Estimates, from a fitted model

For each compound: ML-estimated a-axis lattice constant [Å]; ML-estimated total thermal conductivity [W/(m K)]; ML-estimated volume per atom V₀ [Å³]; ML-estimated Debye temperature [kelvin]; ML-estimated formation enthalpy [eV/atom]
AlTa3 [Pm-3n] = 5.27, 11.8, 17.3, 237, -0.15
Sb4Mo5 [P-3m1] = 9.7, 13.5, 19.5, 320, -0.09
FeTi2SrO6 [P4_2/nmc] = 4.65, 2.76, 11.1, 551, -3.0
IrK2I6 [Fm-3m] = 11.0, 0.66, 38, 107, -0.8
Mn2VSi2 [I4/mmm] = 5.75, 6.8, 12.4, 594, -0.45
Bi4Hg2Cu10S13 [I-43m] = 9.5, 0.490, 20, 200, -0.30
EuAsPd [P6_3/mmc] = 4.26, 7.8, 22, 220, -1.2
CdLiN [F-43m] = 5.41, 9.7, 12.0, 429, -0.20
ZrAg2TeO6 [R3] = 5.85, 1.95, 12.6, 373, -1.7
Ce2Rb3Br9 [P6_3/mmc] = 7.7, 0.66, 36, 139, -2.2
GaSrGeH [P3m1] = 4.23, 4.18, 19.6, 333, -0.48
CdF3 [R-3] = 5.07, 2.97, 14.5, 236, -1.9
Co5SbB2 [I4/mcm] = 6.16, 13.7, 10.5, 412, -0.20
Ce5Pb3I [P63/mcm] = 9.6, 0.85, 32, 160, -0.9
Ba0.98Sr0.02As [P-62m] = 10.1, 1.20, 35, 196, -1.2
Ca3.48Nd0.52Bi3 [I-43d] = 9.8, 0.92, 32, 193, -1.0